Learned estimates of DFT results for real and hypothetical materials.

When yttrium tantalum palladium germanide (Y2TaPd4Ge3) [P-4m2] is calculated with ML-DFT-r2SCAN, the estimated band gap is 0.00 eV.

When vanadium bismuth carbide (V8Bi2C7) [R-3m] is calculated with ML-r²SCAN+rVV10, the estimated band gap is 0.00 eV.